Surrogate-model predictions for known or invented materials (not first-principles results)

According to ML-r2SCAN, BiOs on Al2O3 (remark: a learned potential made the glass; this method failed a lab check) has an effective work function of 4.18 eV.
At the ML-r2SCAN level, SrMgIn3 (I-4m2) shows a plasma frequency of 4.25 eV.
At the ML-r2SCAN level, Zr4Ni3Mg (Pmm2) shows a plasma frequency of 2.82 eV.
According to ML-r2SCAN+rVV10, amorphous La34Si30Al26Sc10 oxide (remark: a learned potential made the glass) has a density of 4.28 g/cm³.
According to ML-r2SCAN+U, a (0001)-oriented La3Co2ScO9 surface (P-3m1) has a surface energy of 1.87 J/m2.
According to ML-r2SCAN+rVV10 with HSE06 band edges, a hexagonal MoTe2(0001)/SiO2(101) (P41212) heterostructure, fit 2 has a valence offset (film less substrate) of 4.06 eV.
At the ML-r2SCAN level, PtGa2 on a ZnS(110) substrate shows an interface energy of 0.97 J/m².
According to ML-r2SCAN+rVV10, CsKSiTeS2 (P2) has a bulk modulus of 15.1 GPa.